Zn0.74Ta0.26O1.39 glass by ML-r2SCAN+rVV10 (remark: a learned potential made the glass) => Young's modulus 91 GPa
ThNi3Si2 in C2/m, No. 12 by ML-r²SCAN => predicted bandgap energy 0.00 eV